Formula  Symmetry  Case  Method  Work function φ [eV]
BaPd2Ga2(116)  I4/mmm  -  ML-r2SCAN  3.1
In5Sn6  C2/m  (20-1) surface  ML-r2SCAN  4.1